According to ML-DFT (r2SCAN), Ba2ZrS4 (P4_2/ncm, No. 138) has an energy of formation of -2.20 eV/atom.
According to ML-DFT (r2SCAN), Al4Zn3Ga2N8 (P-1) has an estimated band gap of 2.44 eV.
According to ML-r2SCAN+rVV10, Na6Ca3BiCl9 (I41/amd) has a bulk modulus of 28.2 GPa.
According to ML-r2SCAN+rVV10 with HSE06 band edges, Sr2SnS4(100) on a calcium pyrovanadate (101) substrate has a valence offset (film less substrate) of 1.82 eV.
According to ML-r2SCAN+U, Li2MoCl6 (P4_2/mnm, No. 136) has a mean electron mass of 3.7 m_e.
According to ML-DFT (r2SCAN), Cd3Fe2O4 (R-3c) has an energy of formation of -1.13 eV/atom.
According to ML-DFT (LDA), CoTaRe2 (Fm-3m, No. 225) has an energy of formation of -0.06 eV/atom.
According to ML-DFT (r2SCAN), Cr2Pd6Ir (C2/m) has an energy of formation of -0.10 eV/atom.
At the ML-DFT (r2SCAN) level, neutral V_S in ScIrS4 (Cmmm, No. 65) (S-rich) shows a defect formation energy of 1.06 eV.
At the ML-DFT (r2SCAN) level, AcMg2Ga4Co (P3m1, No. 156) shows a plasma frequency of 3.25 eV.
At the ML-hybrid DFT (HSE06) level, Ba2EuY2Ta2Se11 (P-1, No. 2) shows an estimated band gap of 1.06 eV.
At the ML-DFT (r2SCAN) level, Sm2Ru3Ge5 (Ibam, No. 72) shows an energy of formation of -0.70 eV/atom.
At the ML-DFT (r2SCAN) level, neutral V_Au in NiPtAu2 (Imm2, No. 44) (Au-rich) shows a defect formation energy of 0.68 eV.
At the ML-DFT (r2SCAN) level, crystalline trinickel aluminide on an amorphous alumina substrate (remark: a learned potential made the glass) shows a unrelaxed work of separation of 1.51 J/m².
At the ML-r2SCAN+rVV10 level, a scandium trialuminide (111) coating on B-terminated aluminium diboride-type niobium diboride (0001) (remark: this method failed a lab check) shows a work of separation of 3.16 J/m².
At the ML-DFT (r2SCAN) level, crystalline NbTi on amorphous SiO2 (remark: a learned potential made the glass; this method failed a lab check) shows an effective work function of 3.84 eV.
At the ML-r2SCAN+U level, Ba5Mo2O10 (Cc) shows a mean electron mass of 5.8 m_e.
According to ML-HSE06 with spin–orbit coupling, the interface of In0.4375Al0.1875Ga0.375As with GaSb0.4375As0.5625 grown on GaAs(001) (remark: this method failed a lab check) has a hole barrier from the first layer into the second of -0.54 eV.
At the ML-r2SCAN+rVV10 level, K(110) on HfN(110) (rock salt structure) (remark: this method failed a lab check) shows a work of separation of 1.20 J/m².
At the ML-r2SCAN+rVV10 level, C14H8CdN4O4 (P21/c) shows an energy of formation of -0.21 eV/atom.
At the ML-r2SCAN+U level, CaNi2O5 (P-1, No. 2) shows a hole mass of 3.6 m_e.
At the ML-DFT (r2SCAN) level, SrGa3Rh4O12 (Im-3, No. 204) shows an energy of formation of -1.53 eV/atom.
According to ML-DFT (r2SCAN), Ta2MnRu (P6_3/mmc, No. 194) has an estimated band gap of 0.00 eV.
According to ML-r2SCAN on a learned potential's paths, zinc vacancy (V_Zn) diffusion in Cs2Zn3GeSb4 (C222, No. 21) (path: the easiest) has a migration barrier of 0.92 eV.
At the ML-r2SCAN on a learned potential's paths level, molybdenum vacancy (V_Mo) diffusion in C15 HfMo2 (path: the easiest) shows a migration barrier of 1.33 eV.
According to ML-DFT (r2SCAN), a dilute Ge solute in Zr (P63/mmc) has a heat of solution from its element of -1.07 eV.
At the ML-DFT (r2SCAN) level, Ca2CoCuN (P4/mmm) shows an estimated band gap of 0.00 eV.
At the ML-DFT (r2SCAN) level, the (20-1) surface of Sr2PtZnN (P2_1/m, No. 11) shows a surface energy of 0.66 J/m2.
According to ML-DFT (r2SCAN), Sr4Ni3Ir (Pmm2, No. 25) has a phonon-limited resistivity at 300 K of 36.2 μΩ cm.
At the ML-r2SCAN with HSE06's shift level, amorphous (SnO2)0.6(GeO2)0.289(In2O3)0.111 (remark: a learned potential made the glass; this method failed a lab check) shows an estimated Tauc gap of 2.45 eV.
According to ML-r2SCAN+rVV10, BeGaSiP3 (P222, No. 16) has an energy of formation of -0.44 eV/atom.
According to ML-DFT (r2SCAN), RaSb2O6 (Cmcm) has a bulk modulus of 120 GPa.